Q: What does ML-r2SCAN + spin-orbit coupling give for SrAu2F8 (space group P4/mcc)?
A: The magnitude of the valence-band spin splitting is 0.00 meV.